Q: What does ML-r²SCAN give for Cd on GaN(0001)?
A: The areal energy density of the interface is 1.23 J/m2.

Task: estimate the ML-r²SCAN result for NiAs2 on a c-BN(110) substrate.
Answer: areal energy density of the interface 3.85 J/m2

Q: What does ML-r²SCAN give for Mg5Ga2 on Ge(111)?
A: The areal energy density of the interface is 0.39 J/m2.

Task: estimate the ML-r²SCAN result for Ti2In5 on a c-BN(001) substrate.
Answer: areal energy density of the interface 3.61 J/m2

Task: estimate the ML-r²SCAN result for CoSi2 on a BAs(110) substrate.
Answer: areal energy density of the interface 1.67 J/m2

Task: estimate the ML-r²SCAN result for ScRh on a diamond(100) substrate.
Answer: areal energy density of the interface 3.46 J/m2

Q: What does ML-r²SCAN give for PdGa on a Ga2AsP(001) substrate?
A: The areal energy density of the interface is 1.07 J/m2.

Q: What does ML-r²SCAN give for TaC on an AlP(001) substrate?
A: The areal energy density of the interface is 1.22 J/m2.

Task: estimate the ML-r²SCAN result for Fe3Si on a Ga2AsSb(110) substrate.
Answer: areal energy density of the interface 2.01 J/m2

Task: estimate the ML-r²SCAN result for RhAs on a Si(100) substrate.
Answer: areal energy density of the interface 0.22 J/m2

Q: What does ML-r²SCAN give for YC2 on an InGaP2(110) substrate?
A: The areal energy density of the interface is -0.31 J/m2.

Q: What does ML-r²SCAN give for LaZn4 on a Si(111) substrate?
A: The areal energy density of the interface is 0.44 J/m2.

Q: What does ML-r²SCAN give for YCu2 on a BAs(001) substrate?
A: The areal energy density of the interface is -0.47 J/m2.

Q: What does ML-r²SCAN give for NiGe on an InP(100) substrate?
A: The areal energy density of the interface is 0.98 J/m2.

Q: What does ML-r²SCAN give for Ir2P on an InAlAs2(001) substrate?
A: The areal energy density of the interface is 0.82 J/m2.

Task: estimate the ML-r²SCAN result for Hf2Si on an AlN(10-10) substrate.
Answer: areal energy density of the interface 2.07 J/m2